Approximate values from a learned model for materials that may not exist (not calculations).

Task: estimate the ML-r²SCAN result for HfSiO4 covered by Tl3Pb (remark: a learned potential made the glass).
Answer: work of separation W_sep without relaxation 0.23 J/m^2

Task: estimate the ML-r²SCAN result for Al2O3 covered by crystalline Cd3ZrC4, interfacial oxygen 2 nm⁻² (remark: a learned potential made the glass).
Answer: work of separation W_sep without relaxation 2.24 J/m^2